Lu4Zr3O12 in P-1, at a temperature of 300 K; ML-r2SCAN; lattice thermal conductivity without isotope scattering 4.7 W/m·K
Bi2Sn2Te5 in R3m, at a temperature of 300 K; ML-r2SCAN+rVV10; lattice thermal conductivity without isotope scattering 1.22 W/m·K
Gd4PdO7 in P-1, at a temperature of 300 K; ML-r2SCAN; lattice thermal conductivity without isotope scattering 3.4 W/m·K
SbOBr3 in P212121, at 300 K; ML-r2SCAN; lattice thermal conductivity without isotope scattering 0.49 W/m·K
Ra3Al2In6P8 in I4/mmm, at a temperature of 300 K; ML-r2SCAN+rVV10; lattice thermal conductivity without isotope scattering 1.49 W/m·K
Bi4Se3S3 in R3m, at a temperature of 300 K; ML-r2SCAN+rVV10; lattice thermal conductivity without isotope scattering 1.87 W/m·K
NdTlCr2Bi2O12 in P-1, at a temperature of 300 K; ML-r2SCAN; lattice thermal conductivity without isotope scattering 1.01 W/m·K
DyOBr in P4/nmm, at a temperature of 300 K; ML-r2SCAN; lattice thermal conductivity without isotope scattering 5.8 W/m·K
herbertsmithite (Cu3Zn(OH)6Cl2); ML-r2SCAN; Tr(κL)/3 of the isotopically pure material at 300 K (BTE, r2SCAN functional) 5.2 W/m·K
Mg(ClO4)2 in P21/c, at 300 K; ML-r2SCAN; lattice thermal conductivity without isotope scattering 2.00 W/m·K
Y2NiSiO6 in Pna21, at 300 K; ML-r2SCAN+U+rVV10; lattice thermal conductivity without isotope scattering 4.6 W/m·K
Zn2ScSbSe6 in R3; ML-r2SCAN; Tr(κL)/3 of the isotopically pure material at 300 K (BTE, r2SCAN functional) 1.50 W/m·K
Ba4In2Te2Se5 in P4/mbm, at a temperature of 300 K; ML-r2SCAN+rVV10; lattice thermal conductivity without isotope scattering 1.07 W/m·K
CuNiHfO4 in P2/c, at a temperature of 300 K; ML-r2SCAN+U; lattice thermal conductivity without isotope scattering 7.2 W/m·K
Cd6InSb4I3 in R3, temperature: 300; ML-r2SCAN+rVV10; Tr(κL)/3 of the isotopically pure material at 300 K (BTE, r2SCAN functional) 0.62 W/m·K
LaGa3N4 in Cm; ML-r2SCAN; Tr(κL)/3 of the isotopically pure material at 300 K (BTE, r2SCAN functional) 10.7 W/m·K